Please note that all values here are machine-learned estimates of the indicated method's results, not actual calculations or measurements. Some random noise has been added.

For the interfacial segregation energy (energy at the preferred interface site, taking the semiconductor interior as zero) of the As_Si substitutional defect placed at the IrSi-on-Si(110) interface (remark: an idealized interface), ML-estimated r2SCAN yields -0.48 eV.
Method: ML-estimated r2SCAN; property: interface segregation energy (referenced to the dopant inside the semiconductor, negative if the best interface site attracts it); structure: the Au_i defect at the junction of LaH2 (relaxed from COD 1538926) and Si(111) (remark: an idealized interface); value: -1.50 eV.
With ML-estimated r2SCAN, the segregation energy (negative when the best interface site is more stable than a site inside the semiconductor) for a substitutional Sb atom at the interface that Ge(111) forms with In (remark: an idealized interface) is -1.1 eV.
In ML-estimated r2SCAN, the segregation energy (best interface site versus semiconductor bulk, negative values favour pile-up) associated with an interface between ErAs (rock salt) and Ge(110) containing the Si-on-Ge substitution (remark: an idealized interface) is about -0.2 eV.
Note on an extra Na atom between lattice sites where amorphous La0.9Ga0.1O1.5 meets SiGe(001) (remark: an idealized interface; a learned potential made the glass): dopant segregation energy (positive if the dopant prefers the semiconductor interior to every interface site) with ML-estimated r2SCAN is about -3.0 eV.
With the ML-estimated r2SCAN functional, the segregation energy per atom (most stable interface position minus a position inside the semiconductor) for B substituting for Si sitting between the Pt film and the Si(001) surface (remark: an idealized interface) works out to -0.52 eV.
